Compound; Symmetry; Theory; Elastic constant C44 [GPa]
ScPt5P; P4/mmm; ML-r²SCAN; 67